These calculated values have been blurred a little, so none is exact

{"compound": "m-HfO2", "system": "single La atom replacing Hf directly beside the Zr-on-Hf substitution", "method": "approximate HSE06", "transition level above valence band (0/-1) [eV]": 0.39}
{"compound": "4H-SiC", "space_group": "P63mc", "system": "nearest-neighbor pair of P substituting for Si and Al replacing a Si atom", "method": "approximate HSE06", "neutral-state association energy [eV]": 2.75}
{"compound": "bixbyite In2O3", "system": "Mo on In's site next to N on O's site", "method": "approximate HSE06", "remark": "the host may rearrange around Mo_In–N_O(+4)", "+4/+2 level relative to the VBM [eV]": 0.19}
{"compound": "wurtzite GaN", "space_group": "P63mc", "system": "Ge_Ga-Mn_Ga complex", "method": "approximate HSE06", "E_B (neutral) [eV]": 2.18}
{"compound": "Hf0.5Zr0.5O2 in hafnia's polar orthorhombic form, with Hf and Zr in alternate (001) planes", "system": "La on Hf's site next to N on O's site", "method": "approximate HSE06", "pair binding energy at total charge -2 [eV]": -0.48}
{"compound": "diamond cubic Si", "space_group": "Fd-3m", "system": "1NN complex of Zn substituting for Si with N on the Si sublattice", "method": "approximate HSE06", "binding energy (positive if they attract) (N_Si(0) + Zn_Si(-1) → N_Si–Zn_Si(-1)) [eV]": 1.96}
{"compound": "α-Al2O3", "system": "C_O-Zr_Al complex", "method": "approximate HSE06", "remark": "C_O–Zr_Al(+4) may not be converged; the host may rearrange around C_O–Zr_Al(+4)", "energy lowering upon pairing, C_O(+3) + Zr_Al(+1) → C_O–Zr_Al(+4) [eV]": -0.89}
{"compound": "monoclinic ZrO2", "system": "Cl_O-Ge_Zr complex", "method": "approximate HSE06", "remark": "Cl_O–Ge_Zr(+5) may not be converged; the host may rearrange around Cl_O–Ge_Zr(+5)", "transition level above valence band (+5/+1) [eV]": 0.08}